Surrogate-model predictions

Fd-3m ZrMo<sub>2</sub>(100)/Pm-3m Fe<sub>4</sub>N(100); surrogate r²SCAN+rVV10; work of separation 4.85 J/m²
P63/mmc Re(0001) on Pbam Y4C5(010); surrogate r²SCAN+rVV10; work of separation 3.83 J/m²
P-4m2 Si<sub>3</sub>Ge(110) [diamond structure (100)]/F-43m ZnS(110); surrogate r²SCAN+rVV10; work of separation 1.23 J/m²
Pm-3m ZrRh<sub>3</sub>(100)/Pnma Cr<sub>3</sub>C<sub>2</sub>(001); surrogate r²SCAN+rVV10; work of separation 5.47 J/m²
Pnma Fe<sub>3</sub>C(110)/I4/mcm CoSn<sub>2</sub>(110); surrogate r²SCAN+rVV10; work of separation 2.85 J/m²
P6<sub>3</sub>/mmc Pr(0001)/Pm-3m Ti<sub>3</sub>AlN(111); surrogate r²SCAN+rVV10; work of separation 2.64 J/m²
Pnma IrGe(001) on Pm-3m TbMg(100); surrogate r²SCAN+rVV10; work of separation 3.6 J/m²
I-42d ZnGeP<sub>2</sub>(110)/P4<sub>2</sub>/m PdS(101); surrogate r²SCAN+rVV10; work of separation 1.27 J/m²
P4<sub>2</sub>/mnm Ti<sub>2</sub>N(111)/P6<sub>3</sub>/m Nb<sub>3</sub>S<sub>4</sub>(10-10); surrogate r²SCAN+rVV10; work of separation 2.74 J/m²
I4<sub>1</sub>md NbP(001)/Pm-3m TiRe(100); surrogate r²SCAN+rVV10; work of separation 4.93 J/m²
Fm-3m Rh(100)/Cmme Pb<sub>2</sub>OClF(010); surrogate r²SCAN+rVV10 (remark: this method failed a lab check: work of separation); work of separation 1.02 J/m²
P6<sub>3</sub>/mmc Tb(0001)/Pm-3n W(111); surrogate r²SCAN+rVV10; work of separation 4.45 J/m²
Os(0001) on B-ended MgB2(10−14) (aluminium diboride structure); surrogate r²SCAN+rVV10 (remark: this method has passed no lab check, and failed one on pairs that react); work of separation 3.56 J/m²
P6/mmm ThIr5(10-10) on C2/c CaAl4O7(100); surrogate r²SCAN+rVV10 (remark: this method failed a lab check: work of separation); work of separation 1.92 J/m²
Fm-3m Th(111)/Pm-3m SmRh(110); surrogate r²SCAN+rVV10; work of separation 2.66 J/m²
C2/c CaGa<sub>4</sub>O<sub>7</sub>(100)/Fm-3m Ar(111); surrogate r²SCAN+rVV10; work of separation 0.16 J/m²